Compound, Space group, System, Functional, Remark, Result
triclinic C₈H₁₁NO₇, P1̄, "B-for-C substitution (BC), optimal growth conditions for forming the defect", ML-r²SCAN with HSE06 band edges, further charges may be stable, defect formation energy E^f for a mid-gap Fermi level 1.93 eV
trigonal AsB₄P₃, P3m1, "As on the P site (AsP), optimal growth conditions for forming the defect", ML-r²SCAN with HSE06 band edges, further charges may be stable, defect formation energy E^f for a mid-gap Fermi level 0.33 eV
orthorhombic As₂InK₂Li, Cmce, "Cu-for-Li substitution (CuLi), optimal growth conditions for forming the defect", ML-r²SCAN+rVV10 with HSE06 band edges, further charges may be stable, defect formation energy E^f for a mid-gap Fermi level 0.29 eV
tetragonal Al₄MgSb₈Sn₂Zn, I4̄, "C-for-Sb substitution (CSb), optimal growth conditions for forming the defect", ML-r²SCAN with HSE06 band edges, further charges may be stable, defect formation energy E^f for a mid-gap Fermi level 2.18 eV
monoclinic CrFO₄Tm, C2/m, "Cr on the Tm site (CrTm), optimal growth conditions for forming the defect", ML-r²SCAN with HSE06 band edges, further charges may be stable, defect formation energy E^f for a mid-gap Fermi level 1.82 eV
CsBeP, P63/mmc, "P vacancy, in the growth that favours it most", ML-r²SCAN+rVV10 with HSE06 band edges, further charges may be stable, defect formation energy E^f for a mid-gap Fermi level 1.17 eV
Tm3ScGa2N6, C2/m, "Sc on Ga's site, in the growth that favours it most", ML-r²SCAN with HSE06 band edges, further charges may be stable, defect formation energy E^f for a mid-gap Fermi level -0.10 eV
monoclinic Ag₆S₈Se₄Sn₃Zn₃, Cm, H interstitial (Hᵢ), "an ML model of the study of a defect (r²SCAN, against HSE06's band edges)", further charges may be stable, defect formation enthalpy at mid-gap EF under the growth conditions most favourable to the defect 0.98 eV